# Neural-network predictions for real and hypothetical materials (not simulated directly)

triclinic lanthanum tungsten oxide (La$_{2}$W$_{2}$O$_{9}$) (space group P-1, No. 2), H$_{i}$ defect / ML-DD-RSH-CAM (remark: further charges may be stable) / acceptor ionization energy (0/-1): 5.19 eV
Sr3SiO5 (space group P4/ncc), Li on Sr's site / ML-HSE06 (remark: further charges may be stable) / acceptor ionization energy (0/-1): 0.86 eV
monoclinic sodium magnesium zirconium telluride (Na$_{2}$MgZr$_{2}$Te$_{6}$) (space group C2/m, No. 12), V$_{Mg}$ defect / ML-r2SCAN+rVV10 with HSE06 band edges (remark: further charges may be stable) / acceptor ionization energy (0/-1): 0.06 eV
ErBi2O4Cl (space group P4/mmm), Sn on Bi's site / ML-r2SCAN with HSE06 band edges (remark: further charges may be stable; 4f levels left out) / acceptor ionization energy (0/-1): 1.73 eV
GeRe2O6 (space group P-31m), N on O's site / ML-DD-RSH-CAM (remark: further charges may be stable) / acceptor ionization energy (0/-1): 1.16 eV
monoclinic yttrium tungsten nitride (YWN$_{3}$) (space group C2/c, No. 15), V$_{W}$ defect / ML-HSE06 (remark: further charges may be stable) / acceptor ionization energy (0/-1): 2.60 eV
cubic iridium triphosphide (IrP$_{3}$) (space group Im-3, No. 204), Si$_{P}$ defect / ML-r2SCAN with HSE06 band edges (remark: further charges may be stable) / acceptor ionization energy (0/-1): 0.00 eV
monoclinic AgInSeS (space group Cc, No. 9), N$_{Se}$ defect / ML-HSE06 (remark: further charges may be stable) / acceptor ionization energy (0/-1): 0.42 eV
rhombohedral AgAlSiO$_{4}$ (space group R3c, No. 161), V$_{O}$ defect / ML-HSE06 (remark: further charges may be stable) / acceptor ionization energy (0/-1): 4.09 eV
monoclinic Al$_{4}$Ge$_{3}$O$_{12}$ (space group C2/m, No. 12), N$_{O}$ defect / ML-r2SCAN with HSE06 band edges (remark: further charges may be stable) / acceptor ionization energy (0/-1): 2.78 eV
tetragonal copper indium aluminum telluride (Cu$_{2}$InAlTe$_{4}$) (space group I-4, No. 82), Zn$_{In}$ defect / ML-DD-RSH-CAM (remark: further charges may be stable) / acceptor ionization energy (0/-1): 0.03 eV
monoclinic C$_{8}$H$_{6}$O$_{4}$ (space group P2$_{1}$/c, No. 14), O$_{i}$ defect / ML-r2SCAN with HSE06 band edges (remark: further charges may be stable) / acceptor ionization energy (0/-1): 2.49 eV
GaTe (space group P63/mmc), Ge on Te's site / ML-HSE06 (remark: further charges may be stable) / acceptor ionization energy (0/-1): 0.15 eV
tetragonal beryllium tin antimonide (BeSnSb$_{2}$) (space group I-42d, No. 122), O$_{Sb}$ defect / ML-r2SCAN with HSE06 band edges (remark: further charges may be stable) / acceptor ionization energy (0/-1): 0.09 eV
rhombohedral BeB$_{12}$C$_{2}$ (space group R-3m, No. 166), Ni$_{B}$ defect / ML-r2SCAN with HSE06 band edges (remark: further charges may be stable) / acceptor ionization energy (0/-1): 1.42 eV
trigonal AgScP$_{2}$Se$_{6}$ (space group P-31c, No. 163), As$_{Se}$ defect / ML-r2SCAN+rVV10 with HSE06 band edges (remark: further charges may be stable) / acceptor ionization energy (0/-1): 0.91 eV